BaSn2Ge2Se5 (C2/m) / ML-evGW0 / estimated E_gap: 0.83 eV
rhombohedral Li₃PrS₃ (No. 148) / ML-HSE06+D3 (remark: 4f levels left out) / estimated E_gap: 3.70 eV
Zn3Ru2Si4 (C2/m) / ML-HSE06 hybrid DFT / estimated E_gap: 0.00 eV
Hf2TiCu4Si4 (Immm) / ML-HSE06 hybrid DFT / estimated E_gap: 0.00 eV
trigonal AgCaIrF₆ (No. 163) / ML-HSE06 hybrid DFT / estimated E_gap: 3.88 eV
hexagonal MgAl₃NOF₁₂ (No. 194) / ML-HSE06+D3 / estimated E_gap: 4.65 eV
trigonal SrV₂O₆ (No. 162) / ML-HSE06 hybrid DFT / estimated E_gap: 3.07 eV
monoclinic SnLa₂Te₄ (No. 10) / ML-DD-r²SCANH / estimated E_gap: 1.50 eV